* RaHfF$_6$ (R-3m, rhombohedral): ML-HSE06 estimated smallest valence-to-conduction band separation at the same k-point 9.18 eV
* NiCoZrO$_5$ (Cc, monoclinic): ML-r2SCAN+U+rVV10 estimated smallest valence-to-conduction band separation at the same k-point 0.71 eV
* ZrV$_2$O$_6$ (Cm, monoclinic): ML-HSE06 estimated smallest valence-to-conduction band separation at the same k-point 2.83 eV
* Ga4NiO8 (C2/m): ML-HSE06 estimated smallest valence-to-conduction band separation at the same k-point 2.77 eV
* Ag$_8$Ga$_7$BO$_{16}$ (Pmm2, orthorhombic): ML-HSE06 estimated smallest valence-to-conduction band separation at the same k-point 1.72 eV
* MgPdF$_6$ (R-3m, rhombohedral): ML-r2SCAN estimated smallest valence-to-conduction band separation at the same k-point 2.40 eV
* AlLi$_3$F$_8$ (C2/m, monoclinic): ML-HSE06 estimated smallest valence-to-conduction band separation at the same k-point 5.45 eV
* C$_{30}$H$_{28}$Al$_2$I$_{16}$ (Pm, monoclinic): ML-r2SCAN+rVV10 estimated smallest valence-to-conduction band separation at the same k-point 1.38 eV
* RbNpH$_2$Cl$_8$ (P-1, triclinic): ML-r2SCAN+rVV10 estimated smallest valence-to-conduction band separation at the same k-point 1.11 eV
* PbRu$_2$Se$_4$ (Pnma, orthorhombic): ML-r2SCAN+rVV10 estimated smallest valence-to-conduction band separation at the same k-point 0.44 eV
* ScBiAl$_2$O$_6$ (Pmn2$_1$, orthorhombic): ML-HSE06 estimated smallest valence-to-conduction band separation at the same k-point 4.68 eV
* K$_3$Na$_2$Mn$_3$Co$_8$O$_{19}$ (Cmcm, orthorhombic): ML-r2SCAN+U estimated smallest valence-to-conduction band separation at the same k-point 1.30 eV